Rough figures, taken from calculations and perturbed at random.

For the Schottky barrier to the conduction band of the ZrOs–gallium nitride (000-1) interface (remark: this method failed its lab check), approximate r²SCAN with HSE06 band edges yields 0.40 eV.
In the case of the rhodium silicide–silicon(001) interface, with Hf segregation (remark: this method failed its lab check), the Schottky barrier to the conduction band from approximate r²SCAN with HSE06 band edges is 0.1 eV.
Here the Schottky barrier to the conduction band for the trivanadium silicide–silicon(110) interface, with Sr segregation (remark: this method failed its lab check) is given by approximate r²SCAN with HSE06 band edges as 0.45 eV.
For a system consisting of TiSi on Si(001), with segregated O (remark: this method failed its lab check), the approximate r²SCAN with HSE06 band edges Schottky barrier to the conduction band is about 0.1 eV.
In this work, the Schottky barrier to the conduction band for Ni(111) on BN(0001) (layered boron nitride structure) at the approximate r²SCAN+rVV10 with HSE06 band edges level is about 3.2 eV.
Modelling tantalum diantimonide (001)/AlInAs<sub>2</sub>(100) [zincblende (110)] (remark: this method failed a lab check: a barrier's change between two metals on one substrate) with approximate r²SCAN+rVV10 with HSE06 band edges, one finds that the Schottky barrier to the conduction band is about 1.14 eV.
The approximate r²SCAN with HSE06 band edges value of the Schottky barrier to the conduction band for the V<sub>3</sub>Sn–SiGe(110) interface (remark: this method failed its lab check) is about 0.6 eV.
Estimated Schottky barrier to the conduction band for I4/mcm CoSn2(100) on Cmc21 SrBi2Ta2O9(110) (remark: this method failed a lab check: a barrier's change between two metals on one substrate) (approximate r²SCAN+rVV10 with HSE06 band edges): 0.69 eV.
Next is a ruthenium aluminide (110)/Sr-terminated orthorhombic perovskite-structured strontium hafnate (010) stack, where approximate r²SCAN+rVV10 with HSE06 band edges puts the Schottky barrier to the conduction band at about 2.1 eV.
Result for the Lu<sub>3</sub>Si<sub>5</sub>–silicon(111) interface, with Se segregation (remark: this method failed its lab check), approximate r²SCAN with HSE06 band edges level, Schottky barrier to the conduction band: about 0.0 eV.
The approximate r²SCAN with HSE06 band edges value of the Schottky barrier to the conduction band for the TiAl<sub>2</sub>–zinc oxide (0001) interface (remark: this method failed its lab check) is -0.09 eV.
If approximate r²SCAN+rVV10 with HSE06 band edges is used for Sb(0001) on SrHfO3(001) (orthorhombic perovskite structure), the resulting Schottky barrier to the conduction band is about 2.3 eV.
